Estimated by a model fitted to DFT

Formula  System  Method  Result
crystalline InGaZnO4, with Ga and Zn ordered in rows  nearest-neighbour pair of Se substituting for O and the Zn-on-In substitution  ML-predicted HSE06  binding energy (positive if they attract) (Se_O(+2) + Zn_In(-1) → Se_O–Zn_In(+1)) 1.49 eV
zinc-blende GaAs  B on Ga's site next to La on Ga's site  ML-predicted HSE06  binding energy of the 0 complex 0.28 eV